ML estimates for possibly hypothetical materials:

ML-DFT-r2SCAN run on GaMn₄Zr₅ (No. 123) finished: Young's modulus = 120 GPa
ML-r2SCAN+U run on TaCrLaO₆ (No. 35) finished: bandgap pressure coefficient αP = 1 meV/GPa
ML-DFT-r2SCAN run on Ru₁₆CoMn₁₅Se₆ (No. 8) finished: energy of cohesion = 4.65 eV/atom
ML-r2SCAN+rVV10 run on ZnNi₇P₂ (No. 139) finished: degree of spin polarization of the current = 13 %